At the ML-r2SCAN+rVV10 level, trigonal Sm2O2S(0001) on a tetragonal CdF2(110) substrate (remark: this method failed a lab check) shows a work of separation (WoS) of 1.08 J/m^2.
According to ML-r2SCAN+rVV10, tetragonal ZrO2(001) on a 6H SiC(10-10) substrate (remark: this method failed a lab check) has a work of separation (WoS) of 2.46 J/m^2.
At the ML-r2SCAN+rVV10 level, I4/mcm Ta2B(101) on I4/mmm Na4OI2(001) (remark: this method failed a lab check) shows a work of separation (WoS) of 0.75 J/m^2.
At the ML-r2SCAN+rVV10 level, cubic VN(100) on a trigonal SiO2(10-10) substrate (remark: this method failed a lab check) shows a work of separation (WoS) of 2.26 J/m^2.
At the ML-r2SCAN+rVV10 level, orthorhombic antiperovskite Ba3GeO(010) on a 4H SiC(11-20) substrate (remark: this method failed a lab check) shows a work of separation (WoS) of 1.76 J/m^2.
According to ML-r2SCAN+rVV10, Fm-3m NdTe(100) on P6222 CrSi2(10-10) (remark: this method failed a lab check) has a work of separation (WoS) of 2.00 J/m^2.
At the ML-r2SCAN+rVV10 level, rhombohedral PdCoO2(01-12) on a rhombohedral BiI3(0001) substrate (remark: this method failed a lab check) shows a work of separation (WoS) of 0.43 J/m^2.
At the ML-r2SCAN+rVV10 level, Td-WTe2(001) on a cubic BaTe(100) substrate (remark: this method failed a lab check) shows a work of separation (WoS) of 0.31 J/m^2.